Every entry in this file is a machine-learned estimate of what the listed functional would return, not a calculated or measured result. Some random noise has been added.

Checked the estimated r²SCAN work of separation (relaxed, with the impurity staying on whichever surface gives the lower energy) for an overlayer of Ni(001) on spinel-type MgGa2O4(001) with a sheet density of 8.7e14 Cl atoms per cm² at the buried interface (remark: not checked against measurements) and got about 0.1 J/m^2.
Based on estimated r²SCAN, the relaxed separation work for a film of Re(0001) on CrB-type VB(111) with Cl impurities at 1.3e15 cm⁻² at the interface (remark: not checked against measurements) is estimated at 2.1 J/m^2.
With the estimated r2SCAN+rVV10 functional, the relaxed interfacial work of separation for a film of Ti(0001) on Ga-terminated 211 MAX-type Ti2GaC(0001) with an amount of Mg equivalent to 1/4 ML at the interface (remark: this method has passed no lab check, and failed one on pairs that react) works out to about 3.1 J/m^2.
Note that the estimated r2SCAN+rVV10 relaxed work of separation for Au(111) in contact with rutile-type SnO2(110) across an interface containing Mg at a dose of 3.5e14 cm^-2 (remark: this method failed a lab check: a work of adhesion's change between two substrates) is about 1.80 J/m^2.
Entry for the Pt(111)-on-SiO2(001) (α-cristobalite type) interface carrying an amount of Cl equivalent to 0.45 ML (remark: this method failed a lab check: a work of adhesion's change between two substrates): estimated r2SCAN+rVV10 impurity-modified work of separation = about 0.92 J/m^2.
